According to ML-r2SCAN+U, Na8Cr2Ga3F27 (sodium chromium gallium fluoride) (C2, monoclinic) (at 300 K) has a coherences' conductivity κ_C as a percentage of total lattice thermal conductivity of 49.8.
According to ML-r2SCAN meta-GGA, intermetallic ZnNi4Be2Al (R-3m, rhombohedral) has a CIELAB lightness of 77.7.
At the ML-r2SCAN meta-GGA level, BaFeB4 (barium iron boride) (Pbam, orthorhombic) shows a volume magnetization μ_0M of 0.003 T.
At the ML-r2SCAN meta-GGA level, ScSiO4 (P-1) shows a D_calc of 3.30 g cm⁻³.
At the ML-r2SCAN meta-GGA level, Dy3WBr2ClO6 (C2/m) shows a hole effective mass along [001] of 1.49 m_0.
At the ML-r2SCAN meta-GGA level, ordered Sr0.25Ba0.75RuO3 (Pm, monoclinic) shows a λ × ρ_0 of 46.6 ×10⁻¹⁶ Ω m².
At the ML-r2SCAN meta-GGA level, TiCu2Ni2Ge4Mo (P6222, hexagonal) shows a Θ_D of 423 K.
At the ML-HSE06 hybrid DFT level, a (101)-oriented surface of high-temperature tetragonal NbPO5 (from the bulk band edges) shows an electron affinity of 5.81 eV.